## K3AuBr2 in I4/mmm
ML-r2SCAN+rVV10 results
conduction-band effective mass: 0.56 m_0